formula	symmetry	case	functional	migration barrier [eV]
CaCuGe3	Pm-3n	Ge migration by the interstitial mechanism, path: the easiest	ML-r²SCAN on a learned potential's paths	0.11
BiSn$_{2}$Cu$_{7}$O$_{8}$	Cc, monoclinic	oxygen interstitial migration, path: the easiest	ML-r²SCAN+U on a learned potential's paths	0.82
BiSbC	R-3m	Bi migration by the interstitial mechanism, path: the easiest	ML-r²SCAN on a learned potential's paths	0.43
SrSb$_{2}$F$_{12}$	Pnma, orthorhombic	vacancy-mediated strontium self-diffusion, ion charge: 2, path: the easiest	ML-HSE06 on a learned potential's paths	2.13